Estimates, from a fitted model

For each compound: ML-estimated band gap [eV]; ML-estimated rigidity modulus [gigapascals]
Y₆ReBi₆Cl₃O₂₀ 2.30 39.8
BaK₂SiSe₄ (I222) 3.33 11.9
Ca₂GaN₂Cl 3.29 41.6
Na2GeSe0.9S2.1 2.83 12.0
HfBe₂S₄ (I4/mmm) 2.23 39.8
KB₄.₉₇Ca₀.₀₃PbO₉ 3.09 27.2
Ag₆PSe₅Br 1.51 10.9
Ba4YB3O10 5.54 34.4
Cs₃Bi₀.₃Sb₁.₇Br₉ 2.45 7.3
NaP₂Se₆Tb 1.96 15.0
Cd₀.₀₃Zn₀.₉₇Se 2.61 27.8
K₀.₁Rb₀.₉H₃Te₂O₆ 4.08 12.8
Cd₀.₆₅OZn₀.₃₅ 2.74 37.7
Zn0.05In0.95CuSe2 1.05 22.0
Cu₂CoGeTe₄ 0.73 21.8
BaIrSe₃ 0.70 20.3
TiZnN₂ 2.49 63
Eu₃Er₀.₀₅Sc₄.₉₅O₁₂ (Ia3̄d) 3.87 79
KEu₃F₁₀ 4.31 30.5
LiZn2Fe1.8Ir0.2N3 1.05 58
Si0.4Hf0.6O2 (Ibam) 7.00 109
Na₃SbI₆Cl₂ 1.84 5.4
CaCu0.2Ag1.8SnS4 1.90 13.8
Cd₂Ga₂Se₃S₂ 2.39 19.1
GeHf2N4 2.51 85
CsGdMn₀.₀₄Zn₀.₉₆S₃ 3.48 18.3
Sm₂Cu₂O₇ 1.15 67
RbLa₀.₀₄Ce₀.₉₆Te₂ 2.00 13.5
Cs3.8K0.2HgSe4HO0.5 1.75 6.9
Be₀.₉₈Cd₀.₀₂Zn₃Te₄ 2.60 26.8
La₆MgSn₂S₁₄ 2.38 26.4
Lu3Zn3Te2As3O7 1.74 32.7